Calculated results with some random noise added

4H-carborundum, complex formed by gallium replacing silicon and a vacant carbon site
functional: approximate DFT-HSE06
complex binding energy (positive means attraction) for neutral pair from neutral constituents: 3.17 eV

zinc-blende ZnS, complex formed by aluminum replacing zinc and chlorine replacing sulfur
functional: approximate DFT-HSE06
remark: the host may rearrange around Al_Zn–Cl_S(0)
complex binding energy (positive means attraction) for neutral pair from neutral constituents: 0.86 eV